Estimates, from a fitted model

For each compound: ML-estimated point of fusion [K]; ML-estimated Debye temperature Θ_D [kelvins]; ML-estimated bulk modulus [GPa]
silicon tetrahydride 104, 221, 3.52
BaPt₄ 2043, 224, 149
Li₁₀ZnAs₄ 1337, 438, 36.4
AlYb₂ 1050, 183, 36.6
BaGe₁₁C₂ 1019, 312, 67
Pt₂Sb₃ 1246, 228, 125
Pm2As3 1782, 281, 81
Ce26Ru8Sn9 1209, 163, 49.2
Cs3LaCo2F10 1097, 259, 40.5
Ba2NiO3 1848, 298, 83
K₃CoCl₆ 702, 198, 18.1
N₈LaO₆ 591, 251, 29.4
In₁₃Os₄ 1237, 261, 89
Ta5Ge3 2445, 346, 209
Rb₃Co₄Br₁₁ 736, 133, 14.8
yttrium oxytelluride 2256, 323, 88